CaP2N4 (R-3) was studied in ML-r2SCAN + spin-orbit coupling, where its spin splitting of the conduction band equals 0.0 meV.